Estimates, from a fitted model

Columns: ML-estimated Young's modulus [GPa]; ML-estimated bulk modulus [GPa]; ML-estimated thermal conductivity [W/mK]; ML-estimated average atomic volume [Å³/atom]; ML-estimated formation energy [eV/atom]
Ta₀.₈₂Mn₂.₁₈ = 240, 170, 7.3, 13.16, -0.14
Hf₀.₄₈Nb₀.₅₂B₂ = 555, 270, 100, 9.29, -0.92
Cs3Nb3Si2O13 = 130, 90, 1.3, 15.37, -2.85
CaDy₃ = 37.0, 28, 15, 34.9, 0.00
Zr₇Si = 131, 100, 7.4, 21.8, -0.36
CB2 = 423, 200, 110, 7.79, -0.13
P6/mmm Al₀.₆₂₃In₀.₂₆₇B₂ = 262, 160, 100, 9.26, -0.06
BaAl9Ni2 = 126, 80, 41, 18.22, -0.38
LaHfTiNbC₅Fe = 302, 200, 7.8, 12.36, -0.61
Co₀.₇Mn₀.₃ = 195, 150, 51, 11.95, -0.11
Im-3m Li0.25Pd0.75 = 117, 140, 56, 14.12, -0.28
Gd₀.₉₉Yb₀.₀₁Co = 79, 66, 12, 20.1, -0.17
Zr2Nb3O2N3 = 345, 240, 15, 12.08, -1.96
Zr2PbN = 146, 140, 19, 17.71, -1.16
MnCu₃Cl₆O₂₀ = 29.4, 21, 1.8, 14.24, -0.31
Ba2Ca3YO7 = 143, 100, 1.9, 16.33, -3.28
Ba₄Ti₄Ni₃WO₁₈ = 158, 130, 1.7, 12.76, -2.82
Gd₂Al₁.₅Ge₅.₅ = 107, 79, 12, 19.74, -0.51
Ti₅.₀₂₄Si₂.₀₀₃₂P₀.₅₀₀₈Al₀.₄₇₂ = 225, 140, 9, 15.52, -0.79
MnSi₀.₉₃Ge₀.₀₇ = 265, 160, 6.5, 12.03, -0.34
V₆Fe₇ = 198, 170, 21, 12.23, -0.16
MnSnN₂ = 213, 150, 16, 12.09, -0.25
Zn₀.₀₀₃₈Ti₀.₃₇₆₂Ta₀.₅₃V₀.₀₉C = 505, 290, 19, 10.71, -0.81
Fe₄Ge₇Zr₄ = 204, 140, 3.1, 15.54, -0.59
ordered TiTe₀.₅Se₀.₅ = 127, 90, 3.0, 19.09, -0.94
Y₃Nb₂N₅Se₂ = 174, 130, 3.8, 15.84, -1.67
RbFeAsO₄ = 56, 46, 2.2, 16.19, -1.78
Ta₀.₁₂V₀.₈₈C = 467, 290, 25, 9.49, -0.57
Fm-3m Zr₀.₄Hf₀.₆C₀.₉₆₇ = 424, 230, 34, 12.92, -1.10
Ta₄InC₃ = 317, 240, 23, 13.19, -0.62
LaO₃ = 116, 110, 2.5, 13.53, -2.44
Co₂Fe₄Nb = 206, 170, 24, 12.41, -0.10